ML-DFT (r2SCAN) gives the calcium gadolinium copper oxide Ca8Gd15CuO32 (#12) a CBM effective mass of 5.5 mₑ.
ML-r²SCAN+rVV10 predicts that K5Sb2I2 (#64) has a CBM effective mass of 1.38 mₑ.
ML-r²SCAN+rVV10 predicts that NaBa2AcTe4 (P2/m) has a CBM effective mass of 0.44 mₑ.
ML-DFT (r2SCAN) gives CrSnNbO6 (P42nm) a CBM effective mass of 1.55 mₑ.
ML-HSE06 with spin-orbit coupling where it matters, over all directions predicts that Sr4Sc4Sn2S7O7 (P21/m) has a CBM effective mass of 0.69 mₑ.
ML-r²SCAN+rVV10 gives Ag5Nb2S4Br9 (Immm) a CBM effective mass of 3.2 mₑ.
ML-r²SCAN+U gives CeIn2BO6 (#146) a CBM effective mass of 0.44 mₑ.
ML-DFT (r2SCAN) gives Ac2UP2N2 (#12) a CBM effective mass of 1.99 mₑ.
ML-r²SCAN+rVV10 gives Tl2SiTeS2 (P-1) a CBM effective mass of 0.57 mₑ.
ML-r²SCAN+rVV10 gives SrSb2Te4 (#13) a CBM effective mass of 0.252 mₑ.
ML-r²SCAN+rVV10 predicts that the cesium indium actinium iodide CsIn2AcI6 (#146) has a CBM effective mass of 1.33 mₑ.
ML-r²SCAN+U+rVV10 gives Rb6LaCo5Br9F10 (#71) a CBM effective mass of 39 mₑ.